Surrogate-model predictions

R-3c GaF3(10-14) on Pm-3m KTaO3(110); ML-r2SCAN+rVV10; work of interfacial separation 1.5 J/m^2
cubic CoGa (110)/cubic BaO (100); ML-r2SCAN+rVV10 (remark: this method failed a lab check: work of separation); work of interfacial separation 0.65 J/m^2
rhombohedral CdCN2 (01-12)/rhombohedral AlF3 (01-12); ML-r2SCAN+rVV10; work of interfacial separation 0.38 J/m^2
tetragonal BaTiO3 (100)/cubic KCl (100); ML-r2SCAN+rVV10; work of interfacial separation 0.4 J/m^2
Fm-3m DyH2(110) on Ima2 Ca2Al2O5(010); ML-r2SCAN+rVV10 (remark: this method failed a lab check: work of separation); work of interfacial separation 1.73 J/m^2
I4/mcm W5Si3(101) on Fm-3m Ir(111); ML-r2SCAN+rVV10; work of interfacial separation 5.28 J/m^2
cubic NdSe (100)/tetragonal W2B (101); ML-r2SCAN+rVV10; work of interfacial separation 2.32 J/m^2
hexagonal WC (10-10)/cubic Fe4N (111); ML-r2SCAN+rVV10; work of interfacial separation 5.45 J/m^2
hexagonal LaGa2 (0001)/cubic Nb3Ge (100); ML-r2SCAN+rVV10; work of interfacial separation 3.28 J/m^2
rhombohedral PdCoO2 (01-12)/orthorhombic Na3AgO2 (110); ML-r2SCAN+rVV10 (remark: this method failed a lab check: work of separation); work of interfacial separation 1.14 J/m^2
C2/m Nb6C5(110) on F-43m GaAs(111)B; ML-r2SCAN+rVV10 (remark: this method failed a lab check: work of separation); work of interfacial separation 2.45 J/m^2
Pm-3m AuZn(111) on Cmcm YGe(010); ML-r2SCAN+rVV10; work of interfacial separation 2.38 J/m^2
Li (110) bonded to Li-terminated LiAlO2 (101) (γ-LiAlO2 type); ML-r2SCAN+rVV10 (remark: this method failed a lab check: a work of adhesion's change between two substrates); work of separation (WoS) 0.86 J/m^2
cubic TiC (100)/tetragonal SnO (001); ML-r2SCAN+rVV10 (remark: this method failed a lab check: work of separation); work of interfacial separation 0.53 J/m^2
orthorhombic CaNb2O4 (100)/cubic GaAs (110); ML-r2SCAN+rVV10; work of interfacial separation 0.96 J/m^2
CsCl-type YbIn (111)/hexagonal NbB2 (0001); ML-r2SCAN+rVV10; work of interfacial separation 3.19 J/m^2
Fm-3m ZrN(100) on P6422 TaSi2(0001); ML-r2SCAN+rVV10; work of interfacial separation 2.45 J/m^2
fcc Pd (100)/orthorhombic CsO (011); ML-r2SCAN+rVV10 (remark: this method failed a lab check: work of separation); work of interfacial separation 0.61 J/m^2
Fm-3m Pb(111) on P63/mmc NiAs(10-11); ML-r2SCAN+rVV10; work of interfacial separation 1.73 J/m^2
Pnma YCuS2(100) on Pmn21 Cu2CdSiS4(010); ML-r2SCAN+rVV10; work of interfacial separation 0.75 J/m^2
R-3c Ti2O3(0001) on R-3c InF3(0001); ML-r2SCAN+rVV10 (remark: this method failed a lab check: work of separation); work of interfacial separation 2.74 J/m^2
hexagonal CuS (0001)/rhombohedral RbSmO2 (0001); ML-r2SCAN+rVV10 (remark: this method failed a lab check: work of separation); work of interfacial separation 0.82 J/m^2
monoclinic ZrTe3 (001)/tetragonal Ba2ZrO4 (001); ML-r2SCAN+rVV10 (remark: this method failed a lab check: work of separation); work of interfacial separation 0.43 J/m^2
pyrochlore Bi2Ir2O7 (100)/pyrochlore Ca2Ta2O7 (100); ML-r2SCAN+rVV10 (remark: this method failed a lab check: work of separation); work of interfacial separation 1.66 J/m^2
Rh (111) bonded to BaWO4 (101) (scheelite type); ML-r2SCAN+rVV10 (remark: this method failed a lab check: a work of adhesion's change between two substrates); work of separation (WoS) 0.74 J/m^2
Pm-3m PrCd(110) on P42/mnm SnO2(110); ML-r2SCAN+rVV10 (remark: this method failed a lab check: work of separation); work of interfacial separation 2.63 J/m^2
B2 ErMg (111)/cubic LaPd3 (111); ML-r2SCAN+rVV10; work of interfacial separation 2.68 J/m^2
chalcopyrite MgGeP2 (001)/tetragonal LaOF (001); ML-r2SCAN+rVV10; work of interfacial separation 1.41 J/m^2
antifluorite Rh2P (110)/orthorhombic Pt2Ge3 (100); ML-r2SCAN+rVV10; work of interfacial separation 2.61 J/m^2
cubic Ir3Ge7 (100)/antiperovskite Na3OCl (100); ML-r2SCAN+rVV10 (remark: this method failed a lab check: work of separation); work of interfacial separation 1.26 J/m^2
Pb(001) on InTaO4(010) (wolframite structure); ML-r2SCAN+rVV10 (remark: this method failed a lab check: a work of adhesion's change between two substrates); work of separation (WoS) 0.63 J/m^2
MAX-phase V2GaC (10-10)/cubic HoTe (100); ML-r2SCAN+rVV10; work of interfacial separation 1.25 J/m^2